Machine-learning estimates for possibly hypothetical materials:

melt-quenched amorphous Al0.78Si0.15Ca0.07O1.178N0.241 by ML-r2SCAN+rVV10 (remark: a learned potential made the glass) → mean cation coordination number 4.5